ML-HSE06 hybrid DFT predicts that monoclinic Ba₂Se₃SiTe in P2₁/m, monoclinic has a birefringence of 0.065. ML-r²SCAN+U predicts that triclinic CoCr₃O₂₄P₆ in P1, triclinic has a ρ_calc of 3.15 g/cm^3. ML-r2SCAN meta-GGA gives CoRhAs in P4/nmm a free-carrier plasma energy without interband screening of 2.77 eV. ML-r²SCAN+rVV10 gives the (001) surface of LuSe2 in P4/nmm a mean of the two principal surface stresses (tension positive) of 2.05 N/m. ML-HSE06 hybrid DFT predicts that CuAuO2F2 in Pna21 has a magnetization M of 0.000 μB per atom. ML-r2SCAN meta-GGA predicts that Ba2Ir2Cu in C2/c has a ρλ product along the best axis of 19.1 ×10⁻¹⁶ Ω m². ML-r²SCAN+U gives rhombohedral F₆Hg₂Mg in R-3, rhombohedral a C33 of 89 GPa. ML-r2SCAN meta-GGA predicts that trigonal Al₂Ge₂LaSr in P-3m1, trigonal has a product of electrical resistivity ρ and carrier mean free path λ of 22.7 ×10⁻¹⁶ Ω m². ML-r²SCAN+rVV10 predicts that tetragonal BiIn₂Sn in I4₁/amd, tetragonal has a volume of 28.6 Å³/atom. ML-r2SCAN meta-GGA predicts that hexagonal CdLaMg₂N₃ in P6₃/mmc, hexagonal has a refractive index n of 2.61. ML-r2SCAN meta-GGA gives monoclinic Ag₂Ba₃Pd₄ in C2/m, monoclinic a free-carrier plasma energy without interband screening of 3.00 eV. ML-r²SCAN+rVV10 predicts that monoclinic AuLa₃Te₂ in C2/m, monoclinic has a minimum Drude plasma frequency over polarization directions of 1.57 eV. ML-r²SCAN+rVV10 gives NbCrAgSbSe7 in Amm2 an ω_max of 290 cm^-1. ML-r²SCAN+rVV10 gives orthorhombic P₂S₇Sc in Fddd, orthorhombic (temperature: 300 K) a median lifetime of the phonons responsible for heat conduction of 12.9 ps. ML-r2SCAN meta-GGA gives rhombohedral Al₃Ir₄MnNi₄Sn₈ in R3, rhombohedral a DOS at the Fermi level (SOC included) of 0.302 per eV per atom. ML-r2SCAN meta-GGA gives tetragonal AuHfW₂ in P4/mmm, tetragonal a light transmittance τv of a 10 nm layer of 18.1 %. ML-r2SCAN meta-GGA predicts that cubic AlRh₂Sc in Fm-3m, cubic has a 400–700 nm absorption cross section per volume of a sphere in water in the small-particle limit of 18.8 μm²/μm³. ML-r2SCAN meta-GGA predicts that orthorhombic N₃Sr₂Ta in Cmcm, orthorhombic has an estimated derivative of the band gap with respect to ln V of 0.45 eV. ML-r2SCAN meta-GGA gives hexagonal As₃ClMg₅O₁₂ in P6₃/m, hexagonal a mean vibrational frequency of 402 cm^-1. ML-r2SCAN meta-GGA predicts that triclinic CuLiSb₂Sc₂ in P-1, triclinic has a Debye temperature (ΘD) of 332 K. ML-r²SCAN+rVV10 gives trigonal Ca₂H₂O₅Zn₂ in P-3m1, trigonal a hole effective mass mh* in the (001) plane of 1.59 m0. ML-r²SCAN+rVV10 gives rhombohedral AlCa₂Si in R3m, rhombohedral a C11 of 94 GPa. ML-r²SCAN shifted to the HSE06 gap gives tetragonal BaCs₂H₄ in I4/mmm, tetragonal a long-wavelength Δn of 0.0086. ML-r2SCAN meta-GGA gives ZnSiAg6Ru2Pt6 in P2/m an interband imaginary permittivity ε″ at 1 eV of 47.0.